Estimated by a model fitted to DFT

2H-AlN, interstitial Mn directly beside Re at a site normally held by Al
functional: ML-HSE06
pair binding energy (Re_Al(+2) + Mn_i(+1) → Re_Al–Mn_i(+3)): -0.61 eV

beta-Si3N4, carbon on the silicon site paired with a Li_i interstitial
functional: surrogate HSE06
binding energy (positive if they attract) (C_Si(-2) + Li_i(+1) → C_Si–Li_i(-1)): 3.06 eV

TiO2 (space group P42/mnm), migration of interstitial P, rutile, charge +1
functional: ML-predicted HSE06
long-range migration barrier: 1.12 eV

4H-SiC, C atom at an interstitial site beside substitutional Te on the C sublattice
functional: surrogate HSE06
association energy for Te_C(+2) + C_i(+1) → Te_C–C_i(+3): -0.95 eV

GaN, Ag in interstitial configuration, q = +1, wurtzite
functional: ML-predicted r2SCAN
migration energy: 0.75 eV

c-BN, Nb_B-O_N pair
functional: ML-HSE06
complex binding energy for total charge +1: 1.28 eV

β-Ga2O3, Be on Ga's site next to interstitial O
functional: ML-estimated HSE06
binding energy evaluated at mid-gap: 0.69 eV

InGaZnO4 (space group P2/m), Nb_In-W_Zn pair, an ordered alloy
functional: ML-HSE06
binding energy for Nb_In(+2) + W_Zn(+1) + e⁻ → Nb_In–W_Zn(+2): -0.22 eV

ZrO2 (space group P42/nmc), Fe_Zr bound to a nearest-neighbour Zr vacancy carrying total charge -3, tetragonal
functional: estimated r2SCAN
migration barrier: 2.84 eV

α-quartz SiO2 (space group P3221), I on O's site next to Y on Si's site
functional: ML-predicted HSE06
binding energy with the Fermi level at mid-gap: 2.16 eV

α-Al2O3, Hf on Al's site next to Li on Al's site
functional: surrogate HSE06
binding energy (positive if they attract) (Fermi level at the valence band's top): -0.17 eV

bulk 2H-WS2, diffusing Ge interstitials carrying total charge +1
functional: ML-estimated HSE06
activation energy for migration: 1.08 eV

monoclinic HfO2, In at a Hf site paired with O in place of one Hf atom
functional: ML-estimated HSE06
binding energy of the -4 complex: -0.18 eV

bixbyite In2O3, Mo substituting for In paired with Se on the O sublattice at nearest-neighbour distance
functional: ML-predicted HSE06
remark: shallow levels aren't counted
+3/+2 thermodynamic level (from VBM): 1.59 eV

rutile GeO2, nearest-neighbour configuration of substitutional Al on the Ge site and an extra Na atom between lattice sites
functional: estimated HSE06
Fermi-level-dependent binding energy at mid-gap: 0.53 eV

hexagonal La2O3, Be on La's site next to Ge on La's site
functional: estimated HSE06
remark: shallow levels aren't counted
transition level for -4/-5 relative to the VBM: 5.3 eV